crystal  space group  system  method  result
AgBO2  I-42d  at 300 K  ML-r2SCAN meta-GGA  κL (isotopically pure) 9 W/m·K
TlDySe2  R-3m  at a temperature of 300 K  ML-r²SCAN+rVV10  κL (isotopically pure) 1.6 W/m·K
LiYGa2S7  Cmc21  temperature: 300  ML-r²SCAN+rVV10  lattice contribution to the thermal conductivity at 300 K (directional average, single isotope per element, r2SCAN + BTE) 2.0 W/m·K
Tl2GeP4C6S2  Cm  -  ML-r²SCAN+rVV10  lattice contribution to the thermal conductivity at 300 K (directional average, single isotope per element, r2SCAN + BTE) 4 W/m·K
RbBeInF6  P21  temperature: 300  ML-r2SCAN meta-GGA  lattice contribution to the thermal conductivity at 300 K (directional average, single isotope per element, r2SCAN + BTE) 0.8 W/m·K
Sr10Er3Ta3Ru4O32  P21/c  -  ML-r2SCAN meta-GGA  lattice contribution to the thermal conductivity at 300 K (directional average, single isotope per element, r2SCAN + BTE) 2.4 W/m·K
ordered Sr0.8Ca0.2S  I4  at a temperature of 300 K  ML-r²SCAN+rVV10  κL (isotopically pure) 8 W/m·K
Cd2PCl  Pna21  temperature: 300  ML-r²SCAN+rVV10  lattice contribution to the thermal conductivity at 300 K (directional average, single isotope per element, r2SCAN + BTE) 0.6 W/m·K
RbNiPS4  I4/mcm  at 300 K  ML-r²SCAN+rVV10  κL (isotopically pure) 1.7 W/m·K
BaRaGa8O14  P1  temperature: 300  ML-r2SCAN meta-GGA  lattice contribution to the thermal conductivity at 300 K (directional average, single isotope per element, r2SCAN + BTE) 1.6 W/m·K
Y2La4O9  P63cm  temperature: 300  ML-r2SCAN meta-GGA  lattice contribution to the thermal conductivity at 300 K (directional average, single isotope per element, r2SCAN + BTE) 4 W/m·K
C5H6O4S3  C2/c  -  ML-r2SCAN meta-GGA  lattice contribution to the thermal conductivity at 300 K (directional average, single isotope per element, r2SCAN + BTE) 1.3 W/m·K
PrDy3S6  P21/m  -  ML-r²SCAN+rVV10  lattice contribution to the thermal conductivity at 300 K (directional average, single isotope per element, r2SCAN + BTE) 4 W/m·K
Tl2AgGa3Al4Se12  P21  temperature: 300  ML-r2SCAN meta-GGA  lattice contribution to the thermal conductivity at 300 K (directional average, single isotope per element, r2SCAN + BTE) 0.4 W/m·K
Ta3VGa4W8S24  C2221  temperature: 300  ML-r²SCAN+rVV10  lattice contribution to the thermal conductivity at 300 K (directional average, single isotope per element, r2SCAN + BTE) 17 W/m·K
K2CuReSe2S2  C2  temperature: 300  ML-r2SCAN meta-GGA  lattice contribution to the thermal conductivity at 300 K (directional average, single isotope per element, r2SCAN + BTE) 0.5 W/m·K
Ba3Cd6Ge6PdO23  P-3  at a temperature of 300 K  ML-r2SCAN meta-GGA  κL (isotopically pure) 1.6 W/m·K
HfTi10Pb3O25  P1  at a temperature of 300 K  ML-r²SCAN+U  κL (isotopically pure) 1.8 W/m·K
Al2SnO4  Ama2  temperature: 300  ML-r2SCAN meta-GGA  lattice contribution to the thermal conductivity at 300 K (directional average, single isotope per element, r2SCAN + BTE) 5 W/m·K
C6H8BaN6O8  P-1  at a temperature of 300 K  ML-r2SCAN meta-GGA  κL (isotopically pure) 1.5 W/m·K
Cs3Sc2NbV2O12  Cc  temperature: 300  ML-r2SCAN meta-GGA  lattice contribution to the thermal conductivity at 300 K (directional average, single isotope per element, r2SCAN + BTE) 0.9 W/m·K
Mg7ZnCd2Te10S3  P31m  temperature: 300  ML-r²SCAN+rVV10  lattice contribution to the thermal conductivity at 300 K (directional average, single isotope per element, r2SCAN + BTE) 2.7 W/m·K
Si2Te  Cmcm  at a temperature of 300 K  ML-r²SCAN+rVV10  κL (isotopically pure) 16 W/m·K
Ca6SeS5  C2/m  at a temperature of 300 K  ML-r2SCAN meta-GGA  κL (isotopically pure) 11 W/m·K
K2Zn(SeO4)2·6H2O  P21/c  -  ML-r2SCAN meta-GGA  lattice contribution to the thermal conductivity at 300 K (directional average, single isotope per element, r2SCAN + BTE) 1.0 W/m·K
NaVO(GeO4)  P21/c  at 300 K  ML-r2SCAN meta-GGA  κL (isotopically pure) 3.0 W/m·K
La2In2GaBiO9  P-1  at a temperature of 300 K  ML-r2SCAN meta-GGA  κL (isotopically pure) 2.3 W/m·K
BiGeTe3  P-3  -  ML-r2SCAN meta-GGA  lattice contribution to the thermal conductivity at 300 K (directional average, single isotope per element, r2SCAN + BTE) 1.6 W/m·K
DySb2O4I  P4/mmm  at a temperature of 300 K  ML-r2SCAN meta-GGA  κL (isotopically pure) 6 W/m·K
YTeF  P63/mmc  at a temperature of 300 K  ML-r2SCAN meta-GGA  κL (isotopically pure) 5 W/m·K
BaPuCl6  R-3  at 300 K  ML-r²SCAN+U+rVV10  κL (isotopically pure) 0.8 W/m·K
NaMnZr2O6  C2/c  at a temperature of 300 K  ML-r²SCAN+U  κL (isotopically pure) 4 W/m·K